| Crystal | Symmetry | Case | Method | Remark | Result |
|---|---|---|---|---|---|
| cubic Zn4Te3S | P-43m, No. 215 | Na at an interstitial site (Na_i) | an ML model of the study of a defect (r2SCAN+rVV10, against HSE06's band edges) | further charges may be stable | E_form (mid-gap Fermi level, growth conditions favoring the defect) 0.8 eV |
| MnV2SbS4 | Cm | interstitial Mn, in the growth that favours it most | ML-r2SCAN with HSE06 band edges | further charges may be stable | ΔHf (EF = E_VBM + Eg/2) 1.3 eV |
| hexagonal BiTa7O19 | P-6c2, No. 188 | Cl at an interstitial site (Cl_i), in the growth that favours it most | ML-r2SCAN with HSE06 band edges | further charges may be stable | ΔHf (EF = E_VBM + Eg/2) 2.2 eV |
| tetragonal Ga2TeS4 | I4/m, No. 87 | As incorporated on the S sublattice (As_S), in the growth that favours it most | ML-r2SCAN+rVV10 with HSE06 band edges | further charges may be stable | ΔHf (EF = E_VBM + Eg/2) 1.3 eV |
| tetragonal AgIn2AsS2 | I-4m2, No. 119 | missing Ag atom (v_Ag), in the growth that favours it most | ML-r2SCAN+rVV10 with HSE06 band edges | further charges may be stable | ΔHf (EF = E_VBM + Eg/2) 0.9 eV |
| cubic YPdSb | F-43m, No. 216 | O incorporated on the Sb sublattice (O_Sb), in the growth that favours it most | ML-r2SCAN with HSE06 band edges | further charges may be stable | ΔHf (EF = E_VBM + Eg/2) 4.1 eV |
| triclinic Zn2Mg8PoTe9 | P1, No. 1 | H at an interstitial site (H_i) | an ML model of the study of a defect (r2SCAN+rVV10, against HSE06's band edges) | further charges may be stable | E_form (mid-gap Fermi level, growth conditions favoring the defect) 1.6 eV |
| AgCd2AlS4 | P-43m | In on Cd's site, in the growth that favours it most | ML-r2SCAN with HSE06 band edges | further charges may be stable | ΔHf (EF = E_VBM + Eg/2) 0.0 eV |
| monoclinic RbTaO3 | C2/m, No. 12 | Ge incorporated on the O sublattice (Ge_O), in the growth that favours it most | ML-r2SCAN with HSE06 band edges | further charges may be stable | ΔHf (EF = E_VBM + Eg/2) 2.0 eV |
| rhombohedral NaRhO2 | R-3m, No. 166 | Mg incorporated on the Na sublattice (Mg_Na), in the growth that favours it most | ML-r2SCAN with HSE06 band edges | further charges may be stable | ΔHf (EF = E_VBM + Eg/2) 1.5 eV |
| monoclinic Cu2MgSiTeSe3 | Cm, No. 8 | Al incorporated on the Si sublattice (Al_Si), in the growth that favours it most | ML-r2SCAN with HSE06 band edges | further charges may be stable | ΔHf (EF = E_VBM + Eg/2) 0.0 eV |
| monoclinic SrLuF5 | C2/c, No. 15 | missing F atom (v_F), in the growth that favours it most | ML-r2SCAN with HSE06 band edges | further charges may be stable | ΔHf (EF = E_VBM + Eg/2) -1.7 eV |